Estimates, from a fitted model

ML-estimated forbidden gap [electron-volts]:
LaBSe3: 2.12
CsSe3Ta: 0.74
Mg0.05Ba0.95ZrS3: 1.86
ordered Al0.5In0.5TlTe2: 1.05
Ag2HgI2O: 2.19
Al16H8I2N2O2 (No. 14): 1.71
MgICl: 5.75
Ag0.65Bi0.45I1.7Br0.3: 1.66